Estimated by a model fitted to DFT

According to surrogate r2SCAN+rVV10, Al(001) on LaGaO3(120) (orthorhombic perovskite structure) (remark: this method failed a lab check: a work of adhesion's change between two substrates) has an interface separation energy of 1.34 J m⁻². At the surrogate r2SCAN+rVV10 level, Ir(110) [Fm-3m] grown on BiO2(100) [C2/c] (remark: this method failed a lab check: work of separation) shows a work of separation per unit area of 2.25 J m⁻².